Properties predicted by machine learning for known or invented materials (not calculations):

| crystal | symmetry | theory | vibrational part of the static dielectric constant |
|---|---|---|---|
| Li3WO3N | Pmn21 | ML-DFT (r2SCAN) | 2.96 |
| C3 La2 N6 | R-3c | ML-DFT (r2SCAN) | 6.4 |
| Cs2 Mg1 S8 Sc2 Sn1 Tl2 | P1 | ML-DFT (r2SCAN) | 10.1 |
| F6 Ni2 Sn1 | P21 | ML-r2SCAN+U and HSE06 | 8.3 |
| Mn2 S5 Sn1 | Pbam | ML-DFT (r2SCAN) | 6.8 |
| SrAcScO4 | I4mm | ML-DFT (r2SCAN) | 29.8 |
| Ag4 Al2 In2 Se1 Te7 | P-1 | ML-r2SCAN and r2SCAN+rVV10 | 2.55 |
| As8 Si2 Sr5 | P-4m2 | ML-r2SCAN and r2SCAN+rVV10 | 5.9 |
| Au10 Ca2 O20 Sr3 | I41/a | ML-DFT (r2SCAN) | 4.36 |
| Cd1 Mg1 Se2 | Pmc21 | ML-DFT (r2SCAN) | 3.00 |
| CuRuTeO6 | P-1 | ML-r2SCAN+U and HSE06 | 8.2 |
| Sr2Y2Se5 | C2/c | ML-DFT (r2SCAN) | 8.0 |
| Al3 O16 V4 Y1 | C222 | ML-DFT (r2SCAN) | 6.9 |
| Mn3Ni2GeO9 | Pm | ML-r2SCAN+U and HSE06 | 6.6 |
| Br10 K4 O1 Ru2 | I4/mmm | ML-r2SCAN and r2SCAN+rVV10 | 3.43 |
| layered double perovskite Cs4CdSb2Cl12 | - | ML-r2SCAN and r2SCAN+rVV10 | 5.8 |
| C1 Li1 P1 | Pnma | ML-DFT (r2SCAN) | 2.15 |
| Ca4NbGe2Ru2O14 | Pbcn | ML-r2SCAN and PBEsol+U | 13.7 |
| Na14 Ni2 O9 | P1 | ML-r2SCAN+U and HSE06 | 5.1 |
| YbSn3Ir2I15 | P-1 | ML-DFT (r2SCAN) | 4.9 |
| Ga1 H1 Ra1 Sn1 | P3m1 | ML-DFT (r2SCAN) | 5.2 |
| Fe1 O1 S1 | P21/c | ML-r2SCAN+U and HSE06 | 6.6 |
| CsFeSnP3 | Pm | ML-DFT (r2SCAN) | 5.3 |
| Mg4 N12 P6 Se1 | P21/m | ML-DFT (r2SCAN) | 3.87 |
| Ba2 Ca5 S2 Se8 Sr3 | R3m | ML-r2SCAN and r2SCAN+rVV10 | 6.5 |
| Sr3B2O6 | I4/mmm | ML-DFT (r2SCAN) | 7.9 |
| H6 Li1 N3 Na2 | P42/m | ML-DFT (r2SCAN) | 8.4 |
| Tm2Mn2O7 | Fd-3m | ML-r2SCAN+U and HSE06 | 14.8 |
| As8 Cd1 K8 Zn7 | P-6m2 | ML-r2SCAN and r2SCAN+rVV10 | 4.8 |
| Hf3Zr8TiZn12N24 | C2/m | ML-DFT (r2SCAN) | 44.0 |
| Sn2GeTeSe2 | Pnma | ML-DFT (r2SCAN) | 17.4 |
| Ag1 S1 Sc1 Se2 Sr1 | Cmcm | ML-DFT (r2SCAN) | 14.9 |